Values estimated by a neural network for known or invented materials (not simulated directly):

compound & method & remark & result \\
\hline
junction between Hg0.3125Mg0.6875Se0.125Te0.875 and Cd0.125Mg0.875Te grown on CdTe(110) & ML-HSE06 with spin–orbit coupling & this method failed a lab check & Ec(Cd0.125Mg0.875Te) - Ec(Hg0.3125Mg0.6875Se0.125Te0.875) 0.9 eV \\
junction between Al0.4375Ga0.5625N and In0.3125Al0.1875Ga0.5N grown on GaN(0001) & ML-HSE06 with spin–orbit coupling & this method failed a lab check & Ec(In0.3125Al0.1875Ga0.5N) - Ec(Al0.4375Ga0.5625N) -1.1 eV \\
junction between GaN and In0.0625Al0.9375N grown on Al0.625Ga0.375N(0001) & ML-HSE06 with spin–orbit coupling & this method failed a lab check & Ec(In0.0625Al0.9375N) - Ec(GaN) 1.0 eV \\
junction between In0.125Al0.875N and In0.1875Al0.8125N grown on ZnO(0001) & ML-HSE06 with spin–orbit coupling & this method failed a lab check & Ec(In0.1875Al0.8125N) - Ec(In0.125Al0.875N) -0.3 eV \\
junction between In0.375Ga0.625As and In0.3125Al0.5Ga0.1875As0.25P0.75 grown on InP(001) & ML-HSE06 with spin–orbit coupling & this method failed a lab check & Ec(In0.3125Al0.5Ga0.1875As0.25P0.75) - Ec(In0.375Ga0.625As) 0.6 eV \\
junction between Al0.4375Ga0.5625Sb and In0.1875Al0.8125As0.5625Sb0.4375 grown on InP(001) & ML-HSE06 with spin–orbit coupling & this method failed a lab check & Ec(In0.1875Al0.8125As0.5625Sb0.4375) - Ec(Al0.4375Ga0.5625Sb) 0.0 eV \\
junction between In0.0625Al0.875Ga0.0625Sb and InP grown on Al0.5625Ga0.4375Sb(001) & ML-HSE06 with spin–orbit coupling & this method failed a lab check & Ec(InP) - Ec(In0.0625Al0.875Ga0.0625Sb) -1.0 eV \\
junction between Zn0.625Mg0.375S0.9375Te0.0625 and Si0.4375Ge0.5625 grown on Hg0.3125Zn0.6875S0.9375Se0.0625(110) & ML-HSE06 with spin–orbit coupling & this method failed a lab check & Ec(Si0.4375Ge0.5625) - Ec(Zn0.625Mg0.375S0.9375Te0.0625) -0.3 eV \\
junction between Si0.71875Ge0.21875Sn0.0625 and Zn0.375Mg0.625S0.5625Te0.4375 grown on GaP(001) & ML-HSE06 with spin–orbit coupling & this method failed a lab check & Ec(Zn0.375Mg0.625S0.5625Te0.4375) - Ec(Si0.71875Ge0.21875Sn0.0625) 0.3 eV \\
junction between In0.3125Al0.6875As and Hg0.6875Cd0.3125S grown on CdS0.75Te0.25(110) & ML-HSE06 with spin–orbit coupling & this method failed a lab check & Ec(Hg0.6875Cd0.3125S) - Ec(In0.3125Al0.6875As) -1.1 eV \\
junction between In0.375Al0.0625Ga0.5625As and AlAs0.3125Sb0.6875 grown on InP(001) & ML-HSE06 with spin–orbit coupling & this method failed a lab check & Ec(AlAs0.3125Sb0.6875) - Ec(In0.375Al0.0625Ga0.5625As) 0.8 eV \\
junction between GaAs and Al0.8125Ga0.1875As0.625P0.375 grown on Al0.5Ga0.5P(110) & ML-HSE06 with spin–orbit coupling & this method failed a lab check & Ec(Al0.8125Ga0.1875As0.625P0.375) - Ec(GaAs) -0.3 eV \\
Al0.8125Ga0.1875As/In0.125Ga0.875As0.125Sb0.875 on InP(110) & ML-HSE06 with spin–orbit coupling & this method failed a lab check & Ec(In0.125Ga0.875As0.125Sb0.875) - Ec(Al0.8125Ga0.1875As) -0.1 eV \\
junction between In0.1875Al0.0625Ga0.75As and GaAs0.75P0.25 grown on GaP(001) & ML-HSE06 with spin–orbit coupling & this method failed a lab check & Ec(GaAs0.75P0.25) - Ec(In0.1875Al0.0625Ga0.75As) 0.3 eV \\
junction between Al0.125Ga0.875As0.1875Sb0.8125 and Al0.9375Ga0.0625Sb grown on In0.875Ga0.125As(001) & ML-HSE06 with spin–orbit coupling & this method failed a lab check & Ec(Al0.9375Ga0.0625Sb) - Ec(Al0.125Ga0.875As0.1875Sb0.8125) 0.4 eV \\
junction between Si0.3125Ge0.59375Sn0.09375 and AlAs grown on Si(110) & ML-HSE06 with spin–orbit coupling & this method failed a lab check & Ec(AlAs) - Ec(Si0.3125Ge0.59375Sn0.09375) 0.1 eV \\
In0.8125Ga0.1875As0.3125P0.6875/Al0.625Ga0.375As on InP(001) & ML-HSE06 with spin–orbit coupling & this method failed a lab check & Ec(Al0.625Ga0.375As) - Ec(In0.8125Ga0.1875As0.3125P0.6875) 0.6 eV \\
junction between In0.5Al0.5As0.3125P0.6875 and In0.0625Al0.9375As0.25P0.75 grown on GaAs(110) & ML-HSE06 with spin–orbit coupling & this method failed a lab check & Ec(In0.0625Al0.9375As0.25P0.75) - Ec(In0.5Al0.5As0.3125P0.6875) -0.2 eV \\
junction between InP and In0.5625Al0.125Ga0.3125As0.875Sb0.125 grown on GaAs(001) & ML-HSE06 with spin–orbit coupling & this method failed a lab check & Ec(In0.5625Al0.125Ga0.3125As0.875Sb0.125) - Ec(InP) -0.1 eV \\
junction between Al0.5625Ga0.4375As and AlAs0.3125Sb0.6875 grown on InP(110) & ML-HSE06 with spin–orbit coupling & this method failed a lab check & Ec(AlAs0.3125Sb0.6875) - Ec(Al0.5625Ga0.4375As) 0.2 eV \\
junction between AlAs0.5P0.5 and In0.3125Ga0.6875P grown on In0.25Al0.75P(001) & ML-HSE06 with spin–orbit coupling & this method failed a lab check & Ec(In0.3125Ga0.6875P) - Ec(AlAs0.5P0.5) 0.4 eV \\
InP0.125Sb0.875/In0.5Al0.5As0.75Sb0.25 on GaAs(001) & ML-HSE06 with spin–orbit coupling & this method failed a lab check & Ec(In0.5Al0.5As0.75Sb0.25) - Ec(InP0.125Sb0.875) 0.5 eV \\
junction between In0.25Al0.1875Ga0.5625As and In0.125Ga0.875As0.6875P0.3125 grown on GaAs(001) & ML-HSE06 with spin–orbit coupling & this method failed a lab check & Ec(In0.125Ga0.875As0.6875P0.3125) - Ec(In0.25Al0.1875Ga0.5625As) 0.1 eV \\
junction between In0.6875Ga0.3125As0.125P0.875 and In0.125Ga0.875As grown on InAs(001) & ML-HSE06 with spin–orbit coupling & this method failed a lab check & Ec(In0.125Ga0.875As) - Ec(In0.6875Ga0.3125As0.125P0.875) -0.3 eV \\
junction between GaSb and Al0.5625Ga0.4375As0.4375Sb0.5625 grown on InP(001) & ML-HSE06 with spin–orbit coupling & this method failed a lab check & Ec(Al0.5625Ga0.4375As0.4375Sb0.5625) - Ec(GaSb) 0.1 eV \\
junction between CdS0.0625Se0.9375 and Hg0.375Cd0.625S0.6875Te0.3125 grown on GaAs(110) & ML-HSE06 with spin–orbit coupling & this method failed a lab check & Ec(Hg0.375Cd0.625S0.6875Te0.3125) - Ec(CdS0.0625Se0.9375) -0.2 eV \\
junction between InAs0.875Sb0.125 and In0.1875Al0.8125Sb grown on In0.125Ga0.875Sb(001) & ML-HSE06 with spin–orbit coupling & this method failed a lab check & Ec(In0.1875Al0.8125Sb) - Ec(InAs0.875Sb0.125) 1.5 eV \\
GaP/Al0.8125Ga0.1875As0.1875P0.8125 on Ge(001) & ML-HSE06 with spin–orbit coupling & this method failed a lab check & Ec(Al0.8125Ga0.1875As0.1875P0.8125) - Ec(GaP) -0.2 eV \\
junction between In0.375Ga0.625As and Zn0.125Mg0.875S0.9375Te0.0625 grown on InP(001) & ML-HSE06 with spin–orbit coupling & this method failed a lab check & Ec(Zn0.125Mg0.875S0.9375Te0.0625) - Ec(In0.375Ga0.625As) 1.1 eV \\
junction between Si0.03125Ge0.96875 and Si0.71875Ge0.28125 grown on GaAs(110) & ML-HSE06 with spin–orbit coupling & this method failed a lab check & Ec(Si0.71875Ge0.28125) - Ec(Si0.03125Ge0.96875) -0.3 eV \\
GaAs0.25Sb0.75/In0.875Al0.125As on In0.375Al0.625As(001) & ML-HSE06 with spin–orbit coupling & this method failed a lab check & Ec(In0.875Al0.125As) - Ec(GaAs0.25Sb0.75) -0.7 eV \\
GaAs0.3125P0.6875/In0.125Al0.875As on InP(001) & ML-HSE06 with spin–orbit coupling & this method failed a lab check & Ec(In0.125Al0.875As) - Ec(GaAs0.3125P0.6875) 0.3 eV \\